Machine-learning estimates, not calculations

Crystal & Method & W_sep [J/m2] \\
\hline
P-3m1 BaMg2As2(10-11) on F-43m SiC(100) & ML-predicted r2SCAN+rVV10 & 2.06 \\
tetragonal CoGa3 (100)/cubic YSe (100) interface & ML-predicted r2SCAN+rVV10 & 1.55 \\
tetragonal Nb3B2 (111)/tetragonal MnIr (101) interface & ML-predicted r2SCAN+rVV10 & 4.43 \\
MoSi2-type TaNi2 (001)/hexagonal MoN (10-10) interface & ML-predicted r2SCAN+rVV10 & 3.8 \\